Estimates, from a fitted model

For each compound: ML-estimated total thermal conductivity [W/(m K)]; ML-estimated isotropic shear modulus [GPa]
Nd0.01Yb0.99TiO4 | 3.36, 89
Gd2.9Pb0.1Fe5O12 | 4.12, 69
Sm1.84Bi0.16Ir2O7 | 3.10, 71
Ce4In21Cu10 | 28.9, 38.3
CuCo0.1Sn1.9S4 | 1.28, 24.9
EuAl3(BiO3)4 | 2.08, 54
AgPSe3 | 0.82, 9.3
Mn0.95Mg0.05Sb2O6 | 7.8, 59
PbMnSb | 4.67, 20.7
Na2LaDyF8 | 2.99, 32.3
YbBi2Sn2 | 14.3, 21.1
MgBiSe [F-43m, cubic] | 1.65, 18.5
Yb0.02Mg0.9Zn0.1SiN2O0.03 | 13.9, 104
W0.04Mo0.96S2 | 79, 39.8
Ti3C1.09N0.2 | 18.6, 98
Rb2ZrV2O8 [P2_12_12_1, orthorhombic] | 1.93, 25.3